Properties predicted by machine learning for known or invented materials:

Y2MnS4 in P-421c
functional: ML-DFT-r2SCAN
phonon contribution to the Helmholtz free energy (T = 50 K): 35.3 meV/atom

BaSnTi2O6 in Cmcm
functional: ML-DFT-r2SCAN
phonon contribution to the Helmholtz free energy (T = 50 K): 61.2 meV/atom

Li7Nb7WO24 in R3
functional: ML-DFT-r2SCAN
phonon contribution to the Helmholtz free energy (T = 50 K): 70.2 meV/atom

LaSbSiO6 in P312
functional: ML-DFT-r2SCAN
phonon contribution to the Helmholtz free energy (T = 50 K): 77.6 meV/atom

Ni4Ta2TeO12 in R3m
functional: ML-DFT-r2SCAN
phonon contribution to the Helmholtz free energy (T = 50 K): 69.9 meV/atom

alpha-BeBr2
functional: ML-r2SCAN+rVV10
phonon contribution to the Helmholtz free energy (T = 50 K): 41.6 meV/atom

Ca2Si8Ge in P1
functional: ML-DFT-r2SCAN
phonon contribution to the Helmholtz free energy (T = 50 K): 48.4 meV/atom

RaTl4SiPSe8 in Pnna
functional: ML-r2SCAN+rVV10
phonon contribution to the Helmholtz free energy (T = 50 K): 21.6 meV/atom